Calculated results with some random noise added

Formula	Space group	Case	Method	Result
silicon	-	interstitial C directly beside one Ge atom in place of a host Si atom	approximate HSE06	thermodynamic charge transition level (0/-1) from the valence band 1.33 eV
wurtzite AlN	P63mc	1NN complex of Mg at a site normally held by Al with an empty N lattice site	approximate HSE06	binding energy for Mg_Al(-1) + v_N(-1) → Mg_Al–v_N(-2) 0.39 eV